At the ML-HSE06 + SOC level, the Hg0.1875Cd0.8125Se0.125Te0.875/cadmium sulfide heterojunction grown on CdTe(001) (remark: this method failed a lab check) shows a ΔE_v (Hg0.1875Cd0.8125Se0.125Te0.875 relative to CdS) of 0.77 eV. At the ML-HSE06 + SOC level, the Cd0.5625Zn0.4375Se/Zn0.375Cd0.0625Mg0.5625S0.4375Se0.5625 heterojunction grown on GaAs(001) (remark: this method failed a lab check) shows a ΔE_v (Zn0.4375Cd0.5625Se relative to Zn0.375Cd0.0625Mg0.5625S0.4375Se0.5625) of 0.78 eV.